CoHfSbO6 in P42nm; ML-r2SCAN+U; C44 102 GPa
In5Cu2Ti4 in P2/m; ML-DFT (r2SCAN); C44 69 GPa
Ni6ZnAu2 in C2/m; ML-DFT (r2SCAN); C44 90 GPa
ZrAc4Sb5 in I4/m; ML-r2SCAN+rVV10; C44 20 GPa
SmSb4Zn8 in I4/mmm; ML-DFT (r2SCAN); C44 14 GPa
SnLa6P2S3 in C2/m; ML-DFT (r2SCAN); C44 62 GPa
Pd4Cu3MgLa2 in P-4m2; ML-DFT (r2SCAN); C44 25 GPa
ZnCo2Mn in P4/mmm; ML-DFT (r2SCAN); C44 130 GPa